Surrogate-model predictions

ML-predicted r²SCAN+rVV10 predicts that ScGe(111)/Ti2InN(0001) has a work of separation of 3.4 J/m².

ML-predicted r²SCAN+rVV10 predicts that Pnnm CrB4(100) on Pm-3m ScPt(110) has a work of separation of 3.86 J/m².